Surrogate-model predictions

When a Na–vacancy defect pair (Na_{i}–V_{Hf}) in monoclinic HfO2 (No. 14) is calculated with estimated HSE06 (remark: shallow levels aren't counted), the E_c − ε(-/3-) is 3.87 eV. We ran estimated HSE06 on a Li–Ge defect pair (LiAl–GeAl) in α-Al2O3 (remark: shallow levels aren't counted) and found that its E_c − ε(-/3-) is 1.59 eV.